At the ML-HSE06 level, Ba3Ga6CuAg2Bi3 in #174 shows an estimated band gap of 0.00 eV.

According to ML-HSE06+D3, IrPtO3 in #148 has an estimated band gap of 1.24 eV.

At the ML-DD-RSH-CAM with spin-orbit coupling level, Y2MgTe4 in #62 shows an estimated band gap of 2.08 eV.

At the ML-HSE06 level, NaSnYTe3 in #156 shows an estimated band gap of 1.45 eV.

According to ML-HSE06, Rb3LaBi2Se6 in #12 has an estimated band gap of 2.67 eV.

At the ML-HSE06 level, GeMo2O6 in #136 shows an estimated band gap of 1.17 eV.

At the ML-HSE06 level, Na3BaSr2BiSb2 in #143 shows an estimated band gap of 1.40 eV.

According to ML-HSE06, Ra2ZnP2 in #72 has an estimated band gap of 1.32 eV.